Neural-network predictions (not calculations)

Within ML-r2SCAN+U, CaNiPtO₄ (Imma) is found to have a maximum integrated spin magnetization within an atomic sphere of 1.73 Bohr magnetons.